These notes report only estimates from a machine-learned model of what the named methods would give, not calculations or measurements. Some random noise has been added.

For the binding energy (separated minus paired, all defects neutral) of a complex of O substituting for Te and a single Ta interstitial at nearest-neighbour separation in ZnTe, surrogate HSE06 yields 1.8 eV.
Within the surrogate r2SCAN+rVV10 approximation, the work of separation (relaxed, with the impurity staying on whichever surface gives the lower energy) for Co(0001) on MgGa2O4(001) (spinel structure) with 10.1 N atoms per square nanometre trapped beneath the film (remark: this method failed a lab check: a work of adhesion's change between two substrates) takes the value 0.4 J/m².
For monolayer WSe2 with a vacancy left by a missing Se atom sitting right next to an adsorbed O atom, the binding energy (energy released when two neutral defects form a neutral pair) expected from surrogate HSE06 is about 3.7 eV.
The table lists the surrogate HSE06 defect-pair binding energy for Zr at an interstitial site directly beside H substituting for O in tetragonal SrTiO3 (remark: all defects neutral) as 1.0 eV.
Applied to Bi at a site normally held by Ge and Bi occupying one O site in adjacent positions in the rutile GeO2 lattice, surrogate HSE06 gives the pair binding energy (energy of the isolated neutral defects minus that of the neutral pair) as 3.3 eV.
With exchange and correlation described by surrogate r2SCAN+rVV10, the relaxed work of separation for Ag(001) on quartz-type SiO2(0001) with 7.8e14 atoms/cm² of S where the two meet (remark: this method failed a lab check: a work of adhesion's change between two substrates) is 0.2 J/m².
Property: work of adhesion (energy per area to part the interface into relaxed surfaces, leaving the impurity where the energy is lower); system: In(101) in contact with C54-type TiSi2(010) across an interface containing an amount of B equivalent to 3/4 ML (remark: not checked against measurements); surrogate r2SCAN value: about 0.93 J/m².
Density functional theory with surrogate r2SCAN+rVV10 puts the work of separation (relaxed separated slabs minus the joined interface, per unit area, with the impurity on its preferred side) for the interface between TiN(001) and Ta2C(01-12) (anti-CdI2 structure) containing a sheet density of 7.4e14 Cl atoms per cm² (remark: this method has passed no lab check, and failed one on pairs that react) at about 0.7 J/m2.
Surrogate HSE06 puts the total neutral-cluster binding energy for a single Te3SnV defect in silicon at 8.73 eV.
When Os(0001) in contact with ZrO2(101) (tetragonal zirconia structure) across an interface containing B at 13.2 atoms per nm² (remark: this method failed a lab check: a work of adhesion's change between two substrates) is treated with surrogate r2SCAN+rVV10, the relaxed separation work (lower of the values for leaving the impurity on the film or on the substrate) is 2.2 J/m².
Density functional theory with surrogate HSE06 puts the neutral-interstitial binding energy for one Cr atom in an interstitial position attached to a cluster of two Zn substituted next to a vacancy in Si (Fd-3m) at about 2.2 eV.
For a system consisting of the Zr interstitial immediately neighbouring the Li interstitial in silicon, the surrogate HSE06 defect-pair binding energy (all species neutral, positive for attraction) is 0.80 eV.
Within the surrogate HSE06 approximation, the binding energy (drop in energy from two distant neutral defects to one neutral pair) for the 1NN complex of one S atom in an interstitial position with one Cu atom in an interstitial position in zinc-blende AlAs takes the value 1.6 eV.
Surrogate HSE06 | O at an interstitial site and Fe occupying one Sn site in adjacent positions in the SnO lattice | binding energy (energy released when two neutral defects form a neutral pair) | about 0.18 eV
The surrogate r2SCAN+rVV10 functional places the relaxed work of separation for Sb(0001) in contact with CoSi2(111) (fluorite structure) across an interface containing 12.8 Mn atoms per square nanometre (remark: this method has passed no lab check, and failed one on pairs that react) at 2.68 J/m2.
For Bi on the Si sublattice sitting between the RuO2 film and the SiGe(110) surface (remark: an idealized interface), the surrogate r2SCAN segregation energy is -0.90 eV.
